Estimated by a model fitted to DFT

TaGe2(10-10) [P6222]/NiSi2(111) [Fm-3m] interface | surrogate r2SCAN+rVV10 | work of separation: 2.43 J/m^2
W(110) [Im-3m]/Fe(111) [Im-3m] interface | surrogate r2SCAN+rVV10 | work of separation: 4.75 J/m^2
Ir3Ge7(100) [Im-3m]/NbN(100) [Fm-3m] interface | surrogate r2SCAN+rVV10 | work of separation: 1.83 J/m^2
P-3m1 Sc2C(0001) on Pm-3m PrMg(100) | surrogate r2SCAN+rVV10 | work of separation: 1.78 J/m^2